- Er2Ru3Sn5(100) surface [Cmc21, orthorhombic]: ML-r²SCAN vacuum work function 4.2 eV
- CaWO4 (001)/rhombohedral Al2O3 (11-23) heterointerface: ML-r2SCAN+rVV10 with HSE06 band edges valence band step from the substrate to the film -1.2 eV
- Ti2Pd3/CdS (000-1): ML-r²SCAN interfacial energy -0.1 J/m^2
- C24H28Br2N4Pd [P-1, triclinic]: ML-r2SCAN+rVV10 predicted band-gap energy 2.5 eV
- Ta3Nb4Mo [R3m, rhombohedral]: ML-r²SCAN plasma frequency 7.1 eV
- CdTe2SnAs4 [I-42m, tetragonal]: ML-r2SCAN+rVV10 αV/3 at 300 K 7 ppm/°C
- BaCuBi [P63/mmc], (0001) surface: ML-r2SCAN+rVV10 vacuum work function 1.5 eV
- Im-3m Fe(110) on Fm-3m PbTe(110): ML-r2SCAN+rVV10 (remark: this method failed a lab check) ideal work of separation 1.9 J/m^2
- a-Nb0.52W0.21Y0.19Ti0.08O2.38: ML-r2SCAN+rVV10 (remark: a learned potential made the glass) mass density (ρ) 4.8 g/cm³
- LiCoP2N4 [I-4, tetragonal]: ML-r²SCAN modulus of rigidity (G) 107 GPa
- BaIn4Te7 [P4/mbm]: ML-r2SCAN+rVV10 (remark: without LO-TO splitting) highest Γ-point phonon frequency 201 cm^-1
- Y2ZrBeCr2O11 [P21/c, monoclinic], at a temperature of 300 K: ML-r²SCAN lattice thermal conductivity κ_pure of isotopically pure material 3.2 W/(m K)